Estimates, from a fitted model

CsO₈W₂Y has an ML-estimated thermal conductivity of approximately 7.4 W/(m K).
At 300 K, Cl₂CuSSb has an ML-estimated thermal conductivity of 0.8 W/m·K.
Typical value at room temperature, ML-estimated thermal conductivity λ of Li3TbSb2: 2.35 W/mK
For comparison, HgTe₀.₉S₀.₁ has an ML-estimated thermal conductivity of 0.58 W/(m K).